Estimates for ideal, clean interfaces

Formula, Functional, Remark, Result
I4/mcm Hf2Si(001) on Fm-3m ZrC(100), ML-r2SCAN+rVV10, -, separation work 3.6 J m-2
hexagonal Sr(101̄0) with a rutile IrO₂(101) overlayer, ML-r2SCAN+rVV10, -, separation work 3.4 J m-2
Fm-3m Co2MnAl(100) on R-3m Sr3V2O8(0001), ML-r2SCAN+rVV10, this method failed a lab check: work of separation, separation work 0.9 J m-2
hexagonal TiSe(101̄0) with a tetragonal YB₄(001) overlayer, ML-r2SCAN+rVV10, -, separation work 1.8 J m-2
rhombohedral Ga₂O₃(0001) with an orthorhombic Cu₃Ge(001) overlayer, ML-r2SCAN+rVV10, this method failed a lab check: work of separation, separation work 1.3 J m-2
orthorhombic Si₂N₂O(110) with a tetragonal WSi₂(001) overlayer, ML-r2SCAN+rVV10, this method failed a lab check: work of separation, separation work 2.2 J m-2
α-CdP₂(010) with a SiO₂(001) (P4₁2₁2) overlayer, ML-r2SCAN+rVV10, -, separation work 1.8 J m-2
orthorhombic RbO(011) with a tetragonal NbAs(103) overlayer, ML-r2SCAN+rVV10, this method failed a lab check: work of separation, separation work 0.5 J m-2
Fm-3m TbAs(100) on Pm-3m TiTc(100), ML-r2SCAN+rVV10, -, separation work 3 J m-2
Rh(111)–Nb-terminated 211 MAX-structured Nb₂AlC(0001) interface, ML-r2SCAN+rVV10, "this method has passed no lab check, and failed one on pairs that react", ideal work of separation (W_sep) 6.1 J m-2
half-Heusler VFeSb(100) with a cubic SrO(100) overlayer, ML-r2SCAN+rVV10, -, separation work 1.2 J m-2
P-31m Ta2N(11-2-1) on I4/mmm NbGa3(101), ML-r2SCAN+rVV10, -, separation work 3.7 J m-2
I-42d AgAlTe2(103) on P21/c Ba2Bi2O5(011), ML-r2SCAN+rVV10, -, separation work 0.6 J m-2
monoclinic NbSb₂(201̄) with a B2 ErMg(100) overlayer, ML-r2SCAN+rVV10, -, separation work 2.6 J m-2
antifluorite Ir₂P(100) with a tetragonal Zr₃Te(110) overlayer, ML-r2SCAN+rVV10, -, separation work 6.3 J m-2
Pmmn Cu3Ge(001) on I4/mmm NbGa3(001), ML-r2SCAN+rVV10, -, separation work 2.7 J m-2
monoclinic HfS₃(001) with an orthorhombic HfSi(210) overlayer, ML-r2SCAN+rVV10, this method failed a lab check: work of separation, separation work 0.9 J m-2
antiperovskite Sr₃BiN(100) with a rhombohedral BaSnF₆(101̄0) overlayer, ML-r2SCAN+rVV10, -, separation work 1.2 J m-2
rhombohedral IrF₃(0001) with a CaCu5-type YCo₅(0001) overlayer, ML-r2SCAN+rVV10, this method failed a lab check: work of separation, separation work 3.2 J m-2
hexagonal Ti₂GaC(0001) with a L10 NbIr(110) overlayer, ML-r2SCAN+rVV10, -, separation work 5.1 J m-2
monoclinic Nb₆C₅(110) with a fcc Co(100) overlayer, ML-r2SCAN+rVV10, -, separation work 3.7 J m-2
cubic ZrO₂(111) with a scheelite-type HfGeO₄(112) overlayer, ML-r2SCAN+rVV10, -, separation work 3 J m-2
hexagonal BN(0001) with a rock-salt ThP(100) overlayer, ML-r2SCAN+rVV10, this method failed a lab check: work of separation, separation work 0.3 J m-2
cubic K₂PdCl₆(111) with a rhombohedral Sb₂Te₃(0001) overlayer, ML-r2SCAN+rVV10, -, separation work 0.2 J m-2